{"compound": "Lu5Si3/Si(100) interface, with segregated Se", "method": "ML-r2SCAN with HSE06 band edges", "remark": "this method failed a lab check", "φBn [eV]": 0.17}
{"compound": "BaGe7Te8", "space_group": "R3m, no. 160", "method": "ML-r2SCAN and r2SCAN+rVV10", "high-frequency dielectric constant": 27.0}
{"compound": "Cu2AgAl2", "space_group": "P4/mbm", "method": "ML-DFT-r2SCAN", "elastic shear modulus [GPa]": 54}
{"compound": "(Al,Y)Ox-inserted amorphous SiO2/HfO2 at a cation dose of 3.6×10¹⁴ cm⁻² (50% Al, 50% Y)", "method": "ML-DFT-r2SCAN", "remark": "a learned potential made the glass; this method failed a lab check; the HfO2 is largely crystalline", "ΔVth [V]": -0.171}
{"compound": "ScSbSe3", "space_group": "P21/m", "system": "Zr on Sc's site, in the growth that favours it most", "method": "ML-r2SCAN+rVV10 with HSE06 band edges", "remark": "further charges may be stable", "formation energy with the Fermi level at midgap [eV]": 0.48}
{"compound": "Mg3BaO4", "space_group": "Cmmm", "system": "(201) surface, from the bulk band edges", "method": "ML-DFT-HSE06", "IP [eV]": 4.57}
{"compound": "Li2Mg6ZnGa", "space_group": "Cmcm", "method": "ML-DFT-r2SCAN", "bulk modulus B [GPa]": 40.8}
{"compound": "zirconium(I) chloride", "space_group": "R-3m, no. 166", "method": "ML-r2SCAN+rVV10", "elastic shear modulus [GPa]": 19.9}
{"compound": "Sr3Ca gate on SiO2", "method": "ML-DFT-r2SCAN", "remark": "a learned potential made the glass", "unrelaxed work of separation [J m⁻²]": 3.17}
{"compound": "BaB6", "space_group": "Pm-3m", "system": "neutral B vacancy, B-rich", "method": "ML-DFT-r2SCAN", "formation energy E_f [eV]": 4.94}
{"compound": "zinc carbodiimide", "space_group": "P63/mmc, no. 194", "method": "ML-DFT-HSE06", "high-frequency dielectric constant": 4.13}
{"compound": "AgMgCrO4", "space_group": "Pnma", "method": "ML-DFT-HSE06", "predicted Eg [eV]": 1.68}
{"compound": "ScB12/O-terminated diamond(100) interface", "method": "ML-DFT-r2SCAN", "areal energy density of the interface [J m⁻²]": -3.61}
{"compound": "CuGa3Li8S6", "space_group": "C2/c, no. 15", "method": "ML-DFT-r2SCAN", "high-frequency dielectric constant": 5.82}
{"compound": "Ni9CdZr2B6", "space_group": "P3112, no. 151", "method": "ML-DFT-r2SCAN", "predicted Eg [eV]": 0.00}
{"compound": "HfZrRe2", "space_group": "Fm-3m", "system": "(211) surface", "method": "ML-DFT-r2SCAN", "surface energy [J m⁻²]": 2.81}